Formula & Space group & Method & Position of the reflectivity dip [nm] \\
\hline
RhPdCuSn & F-43m & ML-r2SCAN & 484 \\
LaAu₉Sn₂ & P3m1 & ML-r2SCAN & 489 \\
Lu₆MnSb₂ & P-62m & ML-r2SCAN & 442 \\
Ta2Ru5Sr & Pbam & ML-r2SCAN & 540 \\
Mg₅GaSn₅AsRh₂ & P-4m2 & ML-r2SCAN & 500 \\
BaSrAu4 & Imm2 & ML-r2SCAN & 533 \\
BaZn4In8 & I4/mmm & ML-r2SCAN & 575 \\
SrZrAg₂Zn₂ & P-3m1 & ML-r2SCAN & 585 \\
ScRu₂In₂ & Pmmn & ML-r2SCAN & 427 \\
MgIn4Sb4S & R3m & ML-r2SCAN+rVV10 & 478 \\
Ta₅Co₆Cu₉C₁₀Se₁₀ & P3m1 & ML-r2SCAN & 504 \\
La2CuSbAu & P4/mbm & ML-r2SCAN & 507 \\
MgLaCu₂Sb₂ & P-3m1 & ML-r2SCAN+rVV10 & 465 \\
Gd2FeTe4 & Fd-3m & ML-r2SCAN & 497 \\
Mg₃Al₂P₂Pd₄ & P3m1 & ML-r2SCAN & 499 \\
LaAg₂GaAl & P4/nmm & ML-r2SCAN & 430 \\